# Surrogate-model predictions for possibly hypothetical materials

With ML-r2SCAN+rVV10 with HSE06 band edges, we obtain for Hf (10-11) [P6_3/mmc]/BaMg2As2 (0001) [P-3m1] (remark: this method failed a lab check) an n-type Schottky barrier of 0.2 eV.

Calculations on Hf3Si2 (100) [P4/mbm]/SiO2 (110) [I-42d], fit 2 with ML-r2SCAN+rVV10 with HSE06 band edges (remark: this method failed a lab check) yield an n-type Schottky barrier of 2.6 eV.

Calculations on Ni3Sn4 (100) [C2/m]/KAlF4 (102) [P4/mbm] with ML-r2SCAN+rVV10 with HSE06 band edges (remark: this method failed a lab check) yield an n-type Schottky barrier of 2.8 eV.

Calculations on Rh (111) [Fm-3m]/PdS (001) [P4_2/m] with ML-r2SCAN+rVV10 with HSE06 band edges (remark: this method failed a lab check) yield an n-type Schottky barrier of -0.1 eV.

With ML-r2SCAN+rVV10 with HSE06 band edges, we obtain for RhTe (10-10) [P6_3/mmc]/IrP3 (110) [Im-3] (remark: this method failed a lab check) an n-type Schottky barrier of 1.1 eV.

With ML-r2SCAN+rVV10 with HSE06 band edges, we obtain for Ni3Si (100) [Pm-3m]/ZrCoBi (110) [F-43m] (remark: this method failed a lab check) an n-type Schottky barrier of 0.5 eV.

With ML-r2SCAN+rVV10 with HSE06 band edges, we obtain for NbN (100) [Fm-3m]/MgSe (100) [Fm-3m] (remark: this method failed a lab check) an n-type Schottky barrier of 0.3 eV.

Calculations on Gd2BiO2 (101) [I4/mmm]/Gd2Sn2O7 (110) [Fd-3m] with ML-r2SCAN+rVV10 with HSE06 band edges (remark: this method failed a lab check; 4f levels left out) yield an n-type Schottky barrier of 1.0 eV.

With ML-r2SCAN+rVV10 with HSE06 band edges, we obtain for TaRu (110) [P4/mmm]/Se (10-10) [P3_121] (remark: this method failed a lab check) an n-type Schottky barrier of 1.2 eV.

Calculations on Pnnm PtGe2(101) on P21/m ZrS3(001) with ML-r2SCAN+rVV10 with HSE06 band edges (remark: this method failed a lab check) yield an n-type Schottky barrier of 0.3 eV.

With ML-r2SCAN+rVV10 with HSE06 band edges, we obtain for Mo (100) [Im-3m]/Bi2In4S9 (001) [P2_1/m] (remark: this method failed a lab check) an n-type Schottky barrier of 0.4 eV.

With ML-r2SCAN+rVV10 with HSE06 band edges, we obtain for Cr3C2 (101) [Pnma]/Ba2TiO4 (010) [P2_1/c] (remark: this method failed a lab check) an n-type Schottky barrier of 2.1 eV.

Calculations on NdCd (100) [Pm-3m]/La4Ti3O12 (10-14) [R-3] with ML-r2SCAN+rVV10 with HSE06 band edges (remark: this method failed a lab check; 4f levels left out) yield an n-type Schottky barrier of 0.4 eV.

Calculations on I4/mcm Hf2Ge(112) on Fm-3m CaO(100), fit 2 with ML-r2SCAN+rVV10 with HSE06 band edges (remark: this method failed a lab check) yield an n-type Schottky barrier of 1.0 eV.

With ML-r2SCAN+rVV10 with HSE06 band edges, we obtain for Ti3Al (10-10) [P6_3/mmc]/ScAl3N4 (010) [Cm] [wurtzite (11-20)] (remark: this method failed a lab check) an n-type Schottky barrier of 2.0 eV.

With ML-r2SCAN+rVV10 with HSE06 band edges, we obtain for ScGe2 (010) [Cmcm]/BaMg2Sb2 (10-11) [P-3m1] (remark: this method failed a lab check) an n-type Schottky barrier of 0.6 eV.